amorphous Fe-Ni-Zr-B (14 at.% Ni, 10 at.% Zr and 8 at.% B, balance Fe) was studied in ML-DFT-r2SCAN (remark: a learned potential made the glass; the modulus is about 15% above a fully relaxed glass's), where its E equals 134 GPa.